| crystal | theory | remark | effective work function [eV] |
|---|---|---|---|
| crystalline RhTi in contact with amorphous ZrO2 | ML-r²SCAN | a learned potential made the glass; this method failed a lab check | 3.82 |
| BeIn on amorphous Al2O3 | ML-r²SCAN | a learned potential made the glass; this method failed a lab check | 3.78 |
| Ir3Ta in contact with amorphous Al2O3, with 7 O/nm² at the interface | ML-r²SCAN | a learned potential made the glass; this method failed a lab check | 5.79 |
| largely disordered AlOs in contact with amorphous Al2O3 | ML-r²SCAN | a learned potential made the glass; this method failed a lab check | 4.21 |
| Tc3Ti in contact with amorphous ZrO2 | ML-r²SCAN | a learned potential made the glass; this method failed a lab check | 4.11 |
| crystalline Hf3AlC4 in contact with amorphous Al2O3 | ML-r²SCAN | a learned potential made the glass; this method failed a lab check | 3.65 |
| largely disordered AuHf in contact with amorphous HfO2, with 7 O/nm² at the interface | ML-r²SCAN | a learned potential made the glass; this method failed a lab check | 3.81 |
| IrSi in contact with amorphous HfSiO4, with 2 O/nm² at the interface | ML-r²SCAN | a learned potential made the glass; this method failed a lab check | 4.85 |
| W3Ir in contact with amorphous Al2O3, with 7 O/nm² at the interface | ML-r²SCAN | a learned potential made the glass; this method failed a lab check | 5.11 |
| Ta3Ti in contact with amorphous HfSiO4, with 7 O/nm² at the interface | ML-r²SCAN | a learned potential made the glass; this method failed a lab check | 4.23 |
| crystalline TaZrN2 on amorphous Al2O3 | ML-r²SCAN | a learned potential made the glass; this method failed a lab check | 4.53 |
| Bi3Zr in contact with amorphous Al2O3 | ML-r²SCAN | a learned potential made the glass; this method failed a lab check | 4.18 |
| In3Zr in contact with amorphous HfO2, with 4.5 O/nm² at the interface | ML-r²SCAN | a learned potential made the glass; this method failed a lab check | 4.23 |
| Nb3N in contact with amorphous HfO2 | ML-r²SCAN | a learned potential made the glass; this method failed a lab check | 3.72 |
| Sb3Mg in contact with amorphous HfO2 | ML-r²SCAN | a learned potential made the glass; this method failed a lab check | 3.75 |
| CaIn on amorphous SiO2 | ML-r²SCAN | a learned potential made the glass; this method failed a lab check | 3.07 |
| crystalline VNbC2 on amorphous ZrO2 | ML-r²SCAN | a learned potential made the glass; this method failed a lab check | 4.17 |
| IrTc on amorphous HfO2 | ML-r²SCAN | a learned potential made the glass; this method failed a lab check | 4.41 |
| crystalline Al3Ta on amorphous ZrO2 with 2 O/nm² between them | ML-r²SCAN | a learned potential made the glass; this method failed a lab check | 3.69 |
| Mg3Re in contact with amorphous Al2O3 | ML-r²SCAN | a learned potential made the glass; this method failed a lab check | 3.35 |
| largely disordered Al3Lu on amorphous HfO2 | ML-r²SCAN | a learned potential made the glass; this method failed a lab check | 3.49 |
| crystalline Ta3TiN4 on amorphous HfO2 | ML-r²SCAN | a learned potential made the glass; this method failed a lab check | 4.69 |
| CaZr in contact with amorphous HfSiO4, with 4.5 O/nm² at the interface | ML-r²SCAN | a learned potential made the glass; this method failed a lab check | 3.72 |
| Ta3Ir in contact with amorphous SiO2 | ML-r²SCAN | a learned potential made the glass; this method failed a lab check | 4.06 |
| BeZr in contact with amorphous HfSiO4 | ML-r²SCAN | a learned potential made the glass; this method failed a lab check | 3.86 |
| crystalline Cr3Hf in contact with amorphous HfSiO4, with 4.5 O/nm² at the interface | ML-r²SCAN | a learned potential made the glass; this method failed a lab check | 4.07 |
| crystalline Zr3Mg on amorphous ZrO2 with 2 O/nm² between them | ML-r²SCAN | a learned potential made the glass; this method failed a lab check | 3.50 |
| AuMg in contact with amorphous ZrO2 | ML-r²SCAN | a learned potential made the glass; this method failed a lab check | 3.66 |
| crystalline AgHf in contact with amorphous HfO2, with 7 O/nm² at the interface | ML-r²SCAN | a learned potential made the glass; this method failed a lab check | 3.71 |
| crystalline ScAu in contact with amorphous Al2O3, with 7 O/nm² at the interface | ML-r²SCAN | a learned potential made the glass; this method failed a lab check | 4.02 |
| crystalline RuW on amorphous HfO2 with 2 O/nm² between them | ML-r²SCAN | a learned potential made the glass; this method failed a lab check | 4.41 |
| crystalline Hf3ZrN4 on amorphous ZrO2 with 2 O/nm² between them | ML-r²SCAN | a learned potential made the glass; this method failed a lab check | 3.52 |